At the ML-r2SCAN+rVV10 level, LiTlZnS2 [I-4m2] (at 300 K) shows an isotopically pure lattice thermal conductivity of 0.99 W/mK. According to ML-r2SCAN+rVV10, Cs₂AcNpSe₄ [P2/m, monoclinic] (calculated at 300 K) has an isotopically pure lattice thermal conductivity of 2.00 W/mK. According to ML-r2SCAN+rVV10, MgCdZn₂S₄ [I4̄2m, tetragonal] has a Tr(κL)/3 of the isotopically pure material at room temperature (BTE, r2SCAN functional) of 10.8 W/mK. According to ML-r2SCAN+D4, TlCeP2S6 [Amm2] has a Tr(κL)/3 of the isotopically pure material at room temperature (BTE, r2SCAN functional) of 0.79 W/mK. According to ML-r2SCAN, RaAl₄O₇ [C2/c, monoclinic] (calculated at 300 K) has an isotopically pure lattice thermal conductivity of 6.7 W/mK. At the ML-r2SCAN+U level, Mn₂As₂P₂O₁₃ [P3̄, trigonal] (calculated at 300 K) shows an isotopically pure lattice thermal conductivity of 5.9 W/mK. According to ML-r2SCAN+rVV10, SbBr₂H₂ [Immm, orthorhombic] has a Tr(κL)/3 of the isotopically pure material at room temperature (BTE, r2SCAN functional) of 1.13 W/mK. At the ML-r2SCAN level, α-CdP₂ (calculated at 300 K) shows an isotopically pure lattice thermal conductivity of 8.9 W/mK. At the ML-r2SCAN level, Sr₆MgZr₂MoO₁₄ [P2₁/m, monoclinic] (calculated at 300 K) shows an isotopically pure lattice thermal conductivity of 2.01 W/mK. According to ML-r2SCAN, Y₂(HfO₃)₃ [P2₁/c, monoclinic] has a Tr(κL)/3 of the isotopically pure material at room temperature (BTE, r2SCAN functional) of 3.5 W/mK. At the ML-r2SCAN+rVV10 level, Cd₃In₇Te₂P₃S₁₁ [Cc, monoclinic] shows a Tr(κL)/3 of the isotopically pure material at room temperature (BTE, r2SCAN functional) of 0.84 W/mK. According to ML-r2SCAN, Na₃AlInAs₃ [P2₁/c, monoclinic] (calculated at 300 K) has an isotopically pure lattice thermal conductivity of 0.96 W/mK. At the ML-r2SCAN level, BaLa₂O₄ [R3̄m, rhombohedral] (calculated at 300 K) shows an isotopically pure lattice thermal conductivity of 3.6 W/mK. At the ML-r2SCAN level, Zr₂Si₁₄Te₅PbO₄₃ [P4̄3m, cubic] shows a Tr(κL)/3 of the isotopically pure material at room temperature (BTE, r2SCAN functional) of 2.23 W/mK. At the ML-r2SCAN+rVV10 level, HgY₄Sb₄Te [P31m, trigonal] (calculated at 300 K) shows an isotopically pure lattice thermal conductivity of 2.44 W/mK. According to ML-r2SCAN, Ba₁₆MnZr₇O₃₂ [P4/mmm, tetragonal] (calculated at 300 K) has an isotopically pure lattice thermal conductivity of 2.48 W/mK. According to ML-r2SCAN, Cd2ZnTe3 [Cmc21] (temperature: 300) has a Tr(κL)/3 of the isotopically pure material at room temperature (BTE, r2SCAN functional) of 4.3 W/mK. According to ML-r2SCAN, Cs₃Li₂Ti₃AgSe₉ [Cm, monoclinic] (temperature: 300) has a Tr(κL)/3 of the isotopically pure material at room temperature (BTE, r2SCAN functional) of 0.41 W/mK. According to ML-r2SCAN, Bi₂MoO₆ [C2/m, monoclinic] (calculated at 300 K) has an isotopically pure lattice thermal conductivity of 1.77 W/mK. At the ML-r2SCAN+rVV10 level, Cs₅Sr₂Eu₃Bi₅ [P2₁, monoclinic] shows a Tr(κL)/3 of the isotopically pure material at room temperature (BTE, r2SCAN functional) of 0.41 W/mK. According to ML-r2SCAN, AuAlSe₂ [R3̄m, rhombohedral] (calculated at 300 K) has an isotopically pure lattice thermal conductivity of 9.1 W/mK. At the ML-r2SCAN+U+rVV10 level, Rb₂NaFeI₆ [Fm3̄m, cubic] (calculated at 300 K) shows an isotopically pure lattice thermal conductivity of 0.37 W/mK. According to ML-r2SCAN, Li₄SiO₄ [P1̄, triclinic] (calculated at 300 K) has an isotopically pure lattice thermal conductivity of 8.3 W/mK. At the ML-r2SCAN level, Ac₂Si₂S₇ [P2₁/c, monoclinic] (calculated at 300 K) shows an isotopically pure lattice thermal conductivity of 0.77 W/mK. According to ML-r2SCAN, Zr₃N₄ [R3̄m, rhombohedral] (calculated at 300 K) has an isotopically pure lattice thermal conductivity of 4.8 W/mK. At the ML-r2SCAN+rVV10 level, Na4In3AlS8 [R-3m] shows a Tr(κL)/3 of the isotopically pure material at room temperature (BTE, r2SCAN functional) of 2.61 W/mK. At the ML-r2SCAN level, RbLiBiF₆ [P3̄1c, trigonal] (calculated at 300 K) shows an isotopically pure lattice thermal conductivity of 0.80 W/mK. At the ML-r2SCAN+rVV10 level, NaGaSb₄ [Pnma, orthorhombic] shows a Tr(κL)/3 of the isotopically pure material at room temperature (BTE, r2SCAN functional) of 1.00 W/mK. At the ML-r2SCAN+rVV10 level, CdBe₃Te₄ [I4̄2m, tetragonal] (temperature: 300) shows a Tr(κL)/3 of the isotopically pure material at room temperature (BTE, r2SCAN functional) of 11.5 W/mK. According to ML-r2SCAN, La(CN₂)Cl [P2₁/m, monoclinic] has a Tr(κL)/3 of the isotopically pure material at room temperature (BTE, r2SCAN functional) of 3.7 W/mK. According to ML-r2SCAN, BaCrSe2F [P21/m] (at 300 K) has an isotopically pure lattice thermal conductivity of 2.75 W/mK. At the ML-r2SCAN level, ZnSnAsP [Cc, monoclinic] shows a Tr(κL)/3 of the isotopically pure material at room temperature (BTE, r2SCAN functional) of 23.3 W/mK.